- Pr3MgN [P-4m2]: ML-r2SCAN rigidity modulus 31 GPa
- Sr5Ag2In [I4/mcm]: ML-r2SCAN+rVV10 rigidity modulus 12 GPa
- ordered K0.5Na0.5LiGeBr4 [Imma]: ML-r2SCAN+rVV10 rigidity modulus 11 GPa
- Y6As2P3S [C2/m]: ML-r2SCAN rigidity modulus 63 GPa
- Y3FeGe4Rh8 [P4mm]: ML-r2SCAN rigidity modulus 68 GPa
- IrGeP [Pmn21]: ML-r2SCAN rigidity modulus 124 GPa
- ordered Ca0.5Sr0.5PtGa2 [Amm2]: ML-r2SCAN rigidity modulus 31 GPa
- Sr2Be3Cu37Ge8 [P-3m1]: ML-r2SCAN rigidity modulus 44 GPa
- FeNiP6 [C2/m]: ML-r2SCAN rigidity modulus 116 GPa
- ScIn3O3 [Pmmn]: ML-r2SCAN rigidity modulus 24 GPa
- Ca3Yb3In2Te8 [P4/nmm]: ML-r2SCAN+rVV10 rigidity modulus 26 GPa
- Cu3V4Te8 [Cm]: ML-r2SCAN rigidity modulus 29 GPa